Estimated by a model fitted to DFT

Compound & Functional & Remark & Result \\
\hline
P63/mmc Tl(10-11) on Fd-3m LaPt2(111) & estimated r²SCAN+rVV10 & - & separation work 1.8 J/m2 \\
tetragonal Nb$_{21}$S$_{8}$(100)/NaCl-type NaH(100) & estimated r²SCAN+rVV10 & this method failed a lab check: work of separation & separation work 1.3 J/m2 \\
B$_{2}$O$_{3}$(01$\bar{1}$1) (trigonal boria structure) covered by Ni(111) & estimated r²SCAN+rVV10 & this method failed a lab check: a work of adhesion's change between two substrates & ideal work of separation (W$_{sep}$) 0.6 J/m2 \\
tetragonal V$_{3}$B$_{2}$(201)/B2 YAg(110) & estimated r²SCAN+rVV10 & - & separation work 3 J/m2 \\
CsCl-type SmRh(110)/orthorhombic LaOS(201) & estimated r²SCAN+rVV10 & this method failed a lab check: work of separation & separation work 2.1 J/m2 \\
P63/mmc MnAs(10-10) on P-3m1 MgI2(0001) & estimated r²SCAN+rVV10 & this method failed a lab check: work of separation & separation work 0.2 J/m2 \\
P3121 IrGe4(10-11) on Pm-3m Sc3InN(100) & estimated r²SCAN+rVV10 & - & separation work 2.6 J/m2 \\
fcc Pb(110)/rock-salt InTe(111) & estimated r²SCAN+rVV10 & - & separation work 0.7 J/m2 \\